{"compound": "Ba4O3Br2", "space_group": "R-3m", "system": "(0001) facet", "method": "ML-r²SCAN", "valence band maximum below the vacuum level [eV]": 6.23}
{"compound": "AlV3O9", "space_group": "P-6c2", "system": "(30-32) surface", "method": "ML-r²SCAN", "valence band maximum below the vacuum level [eV]": 8.27}